Surrogate-model predictions

Q: What does estimated r2SCAN+rVV10 give for hcp Lu(10-10) grown on monoclinic AlGa3N4(010) [wurtzite (11-20)] (remark: this method failed a lab check: work of separation)?
A: The ideal work of separation (W_sep) is 3.1 J/m^2.

Task: estimate the estimated r2SCAN+rVV10 result for cubic SrTl(100) grown on orthorhombic Li2PdO2(001) (remark: this method failed a lab check: work of separation).
Answer: ideal work of separation (W_sep) 1.3 J/m^2